Values estimated by a neural network for real and hypothetical materials (not calculations):

1. amorphous Ge36Ti22Ta21Si21 oxide: ML-r2SCAN+rVV10 (remark: a learned potential made the glass) mass density 4.2 g/cm3
2. a-HfO$_2$–ZrO$_2$–SrO (61 mol% HfO$_2$, 32 mol% ZrO$_2$, 7 mol% SrO): ML-r2SCAN+rVV10 (remark: a learned potential made the glass) mass density 7.8 g/cm3